Surrogate-model predictions

germanium, complex of an extra Cl atom between lattice sites and substitutional Bi on the Ge site at nearest-neighbour separation / surrogate HSE06 / binding energy of the neutral pair 0.41 eV
α-quartz SiO2, complex of C at a Si site and K on the Si site / estimated HSE06 (remark: shallow levels aren't counted) / thermodynamic +2/+1 level above the valence band 0.32 eV
zinc-blende InP (space group F-43m), chlorine atom at an interstitial site beside gallium at a phosphorus site / ML-predicted HSE06 / pair binding energy (Ga_P(+1) + Cl_i(+1) → Ga_P–Cl_i(+2)) 0.45 eV
monoclinic HfO2 (space group P21/c), Ti on Hf's site next to interstitial Mn / estimated HSE06 (remark: shallow levels aren't counted) / transition level above valence band (-1/-2) 4.83 eV
quartz-type GeO2, interstitial Cu atom directly beside Ga occupying one Ge site / surrogate HSE06 / binding energy (positive if they attract) (between neutral defects) 4.99 eV
2H-WSe2, Ba in place of one W atom paired with Cu on the W site / ML-estimated HSE06 / binding energy in the neutral charge state 1.59 eV
ZrO2, C_Zr–V_Zr complex [-4], monoclinic / ML-estimated HSE06 / hopping barrier for long-range diffusion 3.98 eV
4H-SiC, Bi replacing a Si atom next to Ge on the Si site / ML-estimated HSE06 / E_B (neutral) -0.08 eV
A-type La2O3, complex of substitutional hafnium on the lanthanum sublattice and a magnesium atom occupying a lanthanum site / ML-HSE06 / binding energy (positive if they attract) (between neutral defects) 4.51 eV
wurtzite GaN, extra Ga atom between lattice sites next to the Fe_Ga substitutional defect / estimated HSE06 / association energy for Fe_Ga(-1) + Ga_i(+1) → Fe_Ga–Ga_i(0) 1.95 eV
wurtzite AlN (space group P63mc), Si on Al's site next to interstitial Mn / ML-HSE06 (remark: shallow levels aren't counted) / ε(+2/+1) referenced to the valence band edge 2.58 eV
bixbyite Y2O3, P in place of one O atom beside La on the Y site / ML-predicted HSE06 (remark: shallow levels aren't counted) / ε(+5/+3) above the valence band maximum 1.75 eV